Q: What does ML-DFT (r2SCAN) give for SnGa2 in Pm-3m, No. 221?
A: The zero point energy is 17.2 meV/atom.

Q: What does ML-DFT (r2SCAN) give for Ga2MnTi5 in I4/mmm, No. 139?
A: The interband ε2 (5 eV) is 8.39.

Task: estimate the ML-DFT (r2SCAN) result for Na2TiOS2 in P21/c.
Answer: refractive index 1.96

Task: estimate the ML-DFT (r2SCAN) result for CuAlOS in Cc.
Answer: vibrational free energy (100 K) 56.0 meV/atom